formula, symmetry, method, resistivity ρ at 300 K [uOhm cm]
cubic Ho₃Ni₆Zn₂, "Im-3m, #229", ML-DFT-r2SCAN, 62
monoclinic Hg₂Nb₂Po, "C2/m, #12", ML-DFT-r2SCAN, 78
tetragonal TiV₄W₅, "P4/mmm, #123", ML-DFT-r2SCAN, 14.1
MnAl3Ge, Cm, ML-DFT-r2SCAN, 61
trigonal IrTa₃Zr₂, "P3, #143", ML-PBEsol + spin-orbit coupling, 64
tetragonal IrMg₄Pd₃, "P4/mmm, #123", ML-DFT-r2SCAN, 4.9
monoclinic Co₂Se₄V, "Cm, #8", ML-DFT-r2SCAN, 129
hexagonal AgCaZn, "P-6m2, #187", ML-DFT-r2SCAN, 11.3
hexagonal Co₃Zn₂, "P6₃/mmc, #194", ML-PBEsol + spin-orbit coupling, 11.6
orthorhombic C₃NTi₃, "Cmcm, #63", ML-DFT-r2SCAN, 37.6
Ho5SiTe4, I4/m, ML-DFT-r2SCAN, 33.5
tetragonal CdLa₂Pt, "P4mm, #99", ML-DFT-r2SCAN, 51
tetragonal PPt₅Zn, "P4/mmm, #123", ML-PBEsol + spin-orbit coupling, 25.6
tetragonal Pd₂Si₃U, "P4/mmm, #123", ML-DFT-r2SCAN, 63
monoclinic CuGe₂Y₂, "C2/m, #12", ML-DFT-r2SCAN, 59
Ba2RuAuN, C2/m, ML-DFT-PBEsol, 27.9
hexagonal GaMnPt, "P6₃/mmc, #194", ML-DFT-PBEsol, 12.9
orthorhombic Cu₄Ga₄Zr₃, "Immm, #71", ML-DFT-r2SCAN, 31.5
tetragonal Mg₄N₅Zr, "I4/m, #87", ML-DFT-r2SCAN, 51
hexagonal S₄Ta₃, "P6₃/m, #176", ML-DFT-r2SCAN, 245
GeTc, Fd-3m, ML-DFT-r2SCAN, 66
trigonal Al₂PbS₃, "P-3m1, #164", ML-DFT-PBEsol, 30.1
orthorhombic Ba₂PtSb₃, "Fmmm, #69", ML-DFT-r2SCAN, 98
orthorhombic S₂Sc₃Si, "Immm, #71", ML-DFT-r2SCAN, 17.1
rhombohedral B₄Li₂Ta, "R-3m, #166", ML-DFT-r2SCAN, 15.2
triclinic GeS₇TaW, "P-1, #2", ML-PBEsol + spin-orbit coupling, 105
orthorhombic La₃RuTe, "Pnma, #62", ML-PBEsol + spin-orbit coupling, 216
Ba5Sr7, Cm, ML-PBEsol + spin-orbit coupling, 69
rhombohedral C₂NTa₄, "R-3m, #166", ML-DFT-r2SCAN, 21.7
hexagonal SiTcV, "P-62m, #189", ML-DFT-r2SCAN, 131
trigonal Cu₉Pd₂Pt₄, "P-3m1, #164", ML-DFT-r2SCAN, 4.37
orthorhombic BaIn₂, "Imma, #74", ML-DFT-PBEsol, 39.2